Surrogate-model predictions.

Formula; Symmetry; Theory; Estimated Eg^dir (with SOC) [eV]
K2Mg3Te4; P1; ML-r²SCAN+rVV10; 2.73